Learned estimates of DFT results for known or invented materials (not calculations).

Ba2SrTe3 in Immm, (011) surface, from the bulk band edges
functional: ML-HSE06 hybrid DFT
valence band maximum below the vacuum level: 4.5 eV

LuFeO3(001) surface in Pnma, no. 62, from the bulk band edges
functional: ML-HSE06 hybrid DFT
valence band maximum below the vacuum level: 6.2 eV

LiCuNpSe3(110) surface in Cmcm, no. 63, from the bulk band edges
functional: ML-HSE06 hybrid DFT
valence band maximum below the vacuum level: 5.3 eV

CaGa2As2(02-21) surface in R-3m, no. 166, from the bulk band edges
functional: ML-HSE06 hybrid DFT
valence band maximum below the vacuum level: 3.1 eV

KLi3SnS4 in P1, (1-10) surface, from the bulk band edges
functional: ML-HSE06 hybrid DFT
valence band maximum below the vacuum level: 5.8 eV

AlV3O9(100) surface in C2/c, no. 15, from the bulk band edges
functional: ML-r2SCAN meta-GGA
valence band maximum below the vacuum level: 8.6 eV

Pb2Cu2ThS5 in C2/m, (001) surface, from the bulk band edges
functional: ML-HSE06 hybrid DFT
valence band maximum below the vacuum level: 5.1 eV

SrCoF5(010) surface in P21/c, no. 14, from the bulk band edges
functional: ML-HSE06 hybrid DFT
valence band maximum below the vacuum level: 9.8 eV

CuMgF4 in C2/c, (110) surface, from the bulk band edges
functional: ML-r2SCAN meta-GGA
valence band maximum below the vacuum level: 7.4 eV

Ba2GeCl7F(10-1) surface in C2/m, no. 12, from the bulk band edges
functional: ML-HSE06 hybrid DFT
valence band maximum below the vacuum level: 8.1 eV

Ba6SnO8(110) surface in Fm-3m, no. 225, from the bulk band edges
functional: ML-HSE06 hybrid DFT
valence band maximum below the vacuum level: 3.5 eV

Al2SbP(110) surface in I-42d, no. 122, from the bulk band edges
functional: ML-HSE06 hybrid DFT
valence band maximum below the vacuum level: 5.6 eV

KYMo2O8 in P21, (10-2) surface, from the bulk band edges
functional: ML-r2SCAN meta-GGA
valence band maximum below the vacuum level: 7.6 eV

Ca4InB7S16(112) surface in I41/a, no. 88, from the bulk band edges
functional: ML-HSE06 hybrid DFT
valence band maximum below the vacuum level: 6.6 eV

MgIn14Te14S8(10-14) surface in R-3m, no. 166, from the bulk band edges
functional: ML-HSE06 hybrid DFT
valence band maximum below the vacuum level: 6.0 eV

MgHg3S4(100) surface in P-43m, no. 215, from the bulk band edges
functional: ML-HSE06 hybrid DFT
valence band maximum below the vacuum level: 6.3 eV

Sr5Se4O(105) surface in Immm, no. 71, from the bulk band edges
functional: ML-r2SCAN+rVV10
valence band maximum below the vacuum level: 4.4 eV

NaZnNbO4(111) surface in P4322, no. 95, from the bulk band edges
functional: ML-r2SCAN meta-GGA
valence band maximum below the vacuum level: 6.2 eV

LiMnF3(111) surface in Cc, no. 9, from the bulk band edges
functional: ML-r2SCAN+U
valence band maximum below the vacuum level: 6.1 eV

CuNbF6(111) surface in Fm-3m, no. 225, from the bulk band edges
functional: ML-r2SCAN meta-GGA
valence band maximum below the vacuum level: 5.0 eV

Na3RhO3 in P21/c, (001) surface, from the bulk band edges
functional: ML-r2SCAN meta-GGA
valence band maximum below the vacuum level: 2.4 eV

C10H8O6Zn(010) surface in C2/c, no. 15, from the bulk band edges
functional: ML-r2SCAN+rVV10
valence band maximum below the vacuum level: 6.1 eV

LiGaO2 in P3m1, (0001) surface, from the bulk band edges
functional: ML-r2SCAN meta-GGA
valence band maximum below the vacuum level: 5.4 eV

LaAcNb2O8(110) surface in I-4, no. 82, from the bulk band edges
functional: ML-r2SCAN meta-GGA
valence band maximum below the vacuum level: 6.7 eV